Properties predicted by machine learning for possibly hypothetical materials:

We ran ML-DFT-r2SCAN on LaNi2Al5 (Immm) and found that its elastic shear modulus is 70 GPa.